Read every value below as a machine-learned estimate of what the stated method would give, not as a calculation or measurement. Some random noise has been added.

Within the estimated HSE06 approximation, the binding energy (positive if they attract) (between neutral defects) for Hf on Sn's site next to interstitial O in rutile SnO2 (P42/mnm) takes the value 0.66 eV.
Estimated r²SCAN | the Sc interstitial at the LaSi (FeB type)/Ge(110) interface (remark: an idealized interface) | segregation energy | -2.3 eV
Entry for S at a site normally held by Si located at the Si(110)/HfGe₂ boundary (remark: an idealized interface): estimated r²SCAN interface segregation energy = -2.79 eV.
Our estimated HSE06 estimate of the binding energy (drop in energy from two distant neutral defects to one neutral pair) for one Pt atom adsorbed on the sheet as a nearest neighbour of a single Au atom replacing Te in monolayer MoTe₂ is 1.3 eV.
With exchange and correlation described by estimated r²SCAN, the interface segregation energy (lowest-energy interface site minus semiconductor bulk site) for the Ir/Ge(001) interface with an interstitial Ni atom (remark: an idealized interface) is -1.6 eV.
The short answer is that the estimated r²SCAN interfacial dopant segregation energy for a single Mn interstitial at the buried interface of W-covered Si(110) (remark: an idealized interface) is about -2.1 eV.
Property: binding energy of the complex for neutral pair from neutral constituents (energy cost of separating the pair); system: a Sc–O defect pair (Sc_i–O_i) in cubic scandium(III) oxide (Ia-3, #206); estimated HSE06 value: 5.7 eV.
Our estimated r²SCAN estimate of the relaxed interfacial work of separation for Sn(100) deposited over C at a dose of 2.5e14 cm^-2 on CoSi₂(110) (remark: not checked against measurements) is about 1.6 J/m2.
This section concerns one Cr atom in an interstitial position at the boundary between Si(001) and a film of TaMoN (relaxed from COD 1525430) (remark: an idealized interface), whose dopant segregation energy (positive if the dopant prefers the semiconductor interior to every interface site) in estimated r²SCAN is -2.6 eV.
